AlN(101̄0)/Tb interface by ML-r2SCAN with HSE06 band edges (remark: this method failed a lab check; 4f levels left out) -> barrier height Φ_Bn 2.28 eV
PdGe on diamond(111) by ML-r2SCAN with HSE06 band edges (remark: this method failed a lab check) -> barrier height Φ_Bn 4.26 eV
OsB2 on ZnO(10-10) by ML-r2SCAN with HSE06 band edges (remark: this method failed a lab check) -> barrier height Φ_Bn -0.24 eV
InGaAs₂(001)/MoNi₃ interface by ML-r2SCAN with HSE06 band edges (remark: this method failed a lab check) -> barrier height Φ_Bn 0.00 eV
Y2C on BeTe(001) by ML-r2SCAN with HSE06 band edges (remark: this method failed a lab check) -> barrier height Φ_Bn 1.00 eV
AlGaSb₂(001)/TiSb₂ interface by ML-r2SCAN with HSE06 band edges (remark: this method failed a lab check) -> barrier height Φ_Bn 0.51 eV
BAs(001)/ScCu₂Ga interface by ML-r2SCAN with HSE06 band edges (remark: this method failed a lab check) -> barrier height Φ_Bn 1.03 eV
Ga₂AsSb(001)/HfC interface by ML-r2SCAN with HSE06 band edges (remark: this method failed a lab check) -> barrier height Φ_Bn 0.02 eV